Approximate values from a learned model for possibly hypothetical materials (not calculations).

ML-HSE06 + spin-orbit coupling run on Si1−xGex (x = 0.96875)–AlAs heterointerface, pseudomorphic on Si(001) (remark: this method failed a lab check) finished: conduction band offset of AlAs with respect to Si0.03125Ge0.96875 = -0.3 eV
ML-HSE06 run on KHfS2F (P21/m), Si_Hf (remark: further charges may be stable) finished: ε(0/+1) − E_v = 0.5 eV
ML-r2SCAN+U+rVV10 and PBEsol+U run on KTiI3 (potassium titanium iodide) (C2/c) finished: ion-clamped dielectric constant = 4.0
ML-r2SCAN run on Ca-Al-In-Ga compound Ca15Al6InGa2 (I4/mcm) finished: plasma energy ħω_p = 1.7 eV
ML-HSE06 + spin-orbit coupling run on Ge–Si0.78125Ge0.125Sn0.09375 heterointerface, pseudomorphic on GaAs(110) (remark: this method failed a lab check) finished: conduction band offset of Si0.78125Ge0.125Sn0.09375 with respect to Ge = -0.3 eV
ML-r2SCAN run on non-crystalline Si0.57Ga0.27Ti0.16OxNy (N/(N+O) = 0.33) (remark: a learned potential made the glass) finished: formation energy per atom = -2.2 eV atom⁻¹
ML-PBEsol run on PtNi4 (I4/m) finished: electrical resistivity at 300 K = 3.8 μΩ·cm
ML-r2SCAN run on Ca-Ag-Al compound Ca2Ag5Al5 (Amm2) finished: formation energy = -0.3 eV atom⁻¹
ML-r2SCAN+rVV10, from the Fermi surface run on Sc2CuTe2F4 (P422) finished: ⟨ħω_p⟩ = 3.0 eV
ML-r2SCAN run on a-SiO2/a-HfO2 interface with Sn–Ce oxide interlayer (cation ratio 75:25) (remark: a learned potential made the glass; this method failed a lab check; the HfO2 is largely crystalline) finished: V_th shift = -0.17 V
an ML model of an optimally tuned hybrid with spin-orbit coupling run on Cs4CaH4S (I4/m) finished: estimated E_gap = 5.0 eV
ML-r2SCAN+rVV10 run on non-crystalline As42Ge23Se35 (remark: a learned potential made the glass) finished: formation energy per atom = 0.0 eV atom⁻¹